Estimated by a model fitted to DFT

Crystal	Symmetry	System	Functional	Remark	Result
tungstenite (WS2)	#194	Si_{W}–P_{S} complex	ML-estimated HSE	-	association energy (energy cost of separating the pair) for Fermi level at the conduction band minimum -1.11 eV
rutile SnO2	P42/mnm	Mg on Sn's site next to Zn on Sn's site	ML-predicted HSE	-	association energy (energy cost of separating the pair) for Fermi level at the conduction band minimum -1.52 eV
B4 ZnO	-	Fe_{i}–Cu_{Zn} complex	ML-HSE	shallow levels aren't counted	(+1/0) charge transition level below the CBM 0.39 eV
diamond cubic Si	-	O_{Si}–Al_{Si} complex	estimated HSE	-	association energy (energy cost of separating the pair) for (Al_{Si}-O_{Si})′ from Al_{Si}′ + O_{Si}^{×} 1.38 eV